{"compound": "CdV on a-Al2O3", "method": "ML-r2SCAN meta-GGA", "remark": "a learned potential made the glass", "W_sep (unrelaxed) [J/m2]": 0.65}
{"compound": "PdZnMnO4", "space_group": "P4_122", "method": "ML-r2SCAN+U", "mh* [m₀]": 3.6}
{"compound": "CoLu on a-Al2O3", "method": "ML-r2SCAN meta-GGA", "remark": "a learned potential made the glass; this method failed a lab check", "metal gate effective work function [eV]": 3.36}
{"compound": "Sr3La6Tl4O14", "space_group": "Pm-3m", "system": "T/K = 300", "method": "ML-r2SCAN meta-GGA", "phonon thermal conductivity of the isotopically pure crystal [W/(m·K)]": 1.78}
{"compound": "GaP(001) contacted by ScGe", "method": "ML-r2SCAN with HSE06 band edges", "remark": "this method failed a lab check", "n-SBH [eV]": 0.90}
{"compound": "LaAs", "space_group": "Fm-3m", "system": "neutral point defect V_As, As-rich", "method": "ML-r2SCAN meta-GGA", "formation energy [eV]": 3.20}
{"compound": "ZnSnF6", "space_group": "R-3", "system": "point defect S_F, optimal growth conditions for forming the defect", "method": "ML-r2SCAN with HSE06 band edges", "remark": "further charges may be stable", "defect formation energy E^f for a mid-gap Fermi level [eV]": 2.20}
{"compound": "β-(Al0.625Ga0.375)2O3/β-(Al0.75Ga0.25)2O3, strained to β-Ga2O3 (010)", "method": "an ML model of a dielectric-dependent hybrid + SOC", "remark": "this method failed a lab check", "valence band step from β-Al1.5Ga0.5O3 to β-Al1.25Ga0.75O3 [eV]": 0.07}
{"compound": "SiSn (Sn fraction 0.09375)/SiGe (Ge fraction 0.84375), strained to Si0.75Ge0.25 (001)", "method": "ML-HSE06 + SOC", "remark": "this method failed a lab check", "valence band step from Si0.15625Ge0.84375 to Si0.90625Sn0.09375 [eV]": -0.50}
{"compound": "ZnMn3B4", "space_group": "P4/nbm", "method": "ML-r2SCAN meta-GGA", "formation energy from the elements [eV per atom]": -0.26}
{"compound": "Ga2TeS2", "space_group": "I4_1md", "system": "neutral point defect V_Ga, Ga-rich", "method": "ML-r2SCAN+rVV10", "formation energy [eV]": 3.53}
{"compound": "Ni2Zr7O16(11-23) surface", "space_group": "R-3", "method": "an ML model of the study of adsorption in HSE06 (starting from r2SCAN+rVV10's structures)", "HSE06 adsorption energy of S [eV]": 0.64}
{"compound": "Fm-3m ScSe(100) on Pmc21 AlGaN2(010) [wurtzite (10-10)], fit 2", "method": "ML-r2SCAN+rVV10 with HSE06 band edges", "remark": "this method failed a lab check", "n-SBH [eV]": 1.70}
{"compound": "C14H22", "space_group": "P6_322", "system": "point defect V_C", "method": "ML-r2SCAN with HSE06 band edges", "remark": "further charges may be stable", "charge-state transition level (0/-1) referenced to the VBM [eV]": 4.67}
{"compound": "a-Nb0.5Ga0.5O2", "method": "ML-r2SCAN+rVV10", "remark": "a learned potential made the glass", "E-modulus [GPa]": 77}
{"compound": "ThC(001) surface", "space_group": "C2/m", "method": "ML-r2SCAN meta-GGA", "specific surface energy [J/m2]": 0.88}